crystal; space group; case; theory; result
MgBr2 (0001)/Cs2PtCl6 (111) interface; -; -; ML-r2SCAN+rVV10 with HSE06 band edges; valence offset (film less substrate) -0.36 eV
Mg3Zr3Si8Ru8; Immm; (123) facet; ML-r2SCAN meta-GGA; work function 4.34 eV